# Values estimated by a neural network for materials that may not exist (not first-principles results)

With ML-r²SCAN, we obtain for largely disordered NiZr on an a-HfSiO₄ substrate, with 7 O/nm² at the interface (remark: a learned potential made the glass; this method failed a lab check) a Φm,eff of 4.03 eV. Calculations on crystalline TaYN2 on amorphous ZrO2 with ML-r²SCAN (remark: a learned potential made the glass; this method failed a lab check) yield a Φm,eff of 3.59 eV. Calculations on crystalline MgC on an a-Al₂O₃ substrate with ML-r²SCAN (remark: a learned potential made the glass; this method failed a lab check) yield a Φm,eff of 3.39 eV. With ML-r²SCAN, we obtain for largely disordered La on amorphous Al2O3 (remark: a learned potential made the glass; this method failed a lab check) a Φm,eff of 3.36 eV. Calculations on AuPt on amorphous HfO2 with 4.5 O/nm² between them with ML-r²SCAN (remark: a learned potential made the glass; this method failed a lab check) yield a Φm,eff of 6.18 eV. With ML-r²SCAN, we obtain for Hf3Fe on amorphous SiO2 (remark: a learned potential made the glass; this method failed a lab check) a Φm,eff of 3.68 eV. Calculations on crystalline W₃Ir on an a-ZrO₂ substrate with ML-r²SCAN (remark: a learned potential made the glass; this method failed a lab check) yield a Φm,eff of 4.17 eV. Calculations on AgCa on amorphous HfO2 with 7 O/nm² between them with ML-r²SCAN (remark: a learned potential made the glass; this method failed a lab check) yield a Φm,eff of 3.69 eV. With ML-r²SCAN, we obtain for Os₃Ru on an a-Al₂O₃ substrate, with 4.5 O/nm² at the interface (remark: a learned potential made the glass; this method failed a lab check) a Φm,eff of 5.35 eV. With ML-r²SCAN, we obtain for largely disordered RuLa on an a-Al₂O₃ substrate, with 2 O/nm² at the interface (remark: a learned potential made the glass; this method failed a lab check) a Φm,eff of 3.04 eV. Calculations on Sb3Be on amorphous ZrO2 with ML-r²SCAN (remark: a learned potential made the glass; this method failed a lab check) yield a Φm,eff of 4.03 eV. With ML-r²SCAN, we obtain for crystalline HfRuC₂ on an a-ZrO₂ substrate, with 7 O/nm² at the interface (remark: a learned potential made the glass; this method failed a lab check) a Φm,eff of 3.94 eV. Calculations on crystalline Ni3HfC4 on amorphous Al2O3 with 7 O/nm² between them with ML-r²SCAN (remark: a learned potential made the glass; this method failed a lab check) yield a Φm,eff of 4.65 eV. With ML-r²SCAN, we obtain for W₃Pb on an a-SiO₂ substrate (remark: a learned potential made the glass; this method failed a lab check) a Φm,eff of 4.24 eV. With ML-r²SCAN, we obtain for PdMo on an a-HfO₂ substrate (remark: a learned potential made the glass; this method failed a lab check) a Φm,eff of 4.30 eV. With ML-r²SCAN, we obtain for Sr₃Ag on an a-SiO₂ substrate (remark: a learned potential made the glass; this method failed a lab check) a Φm,eff of 2.88 eV.